Surrogate-model predictions

{"formula": "4H-SiC", "case": "Bi in interstitial configuration with charge -1", "xc": "surrogate r2SCAN", "rate-limiting migration barrier [eV]": 1.85}
{"formula": "ZrO2", "sg": "P21/c", "case": "Mn migration by the interstitial mechanism, monoclinic, charge 0", "xc": "ML-r2SCAN", "migration energy [eV]": 2.35}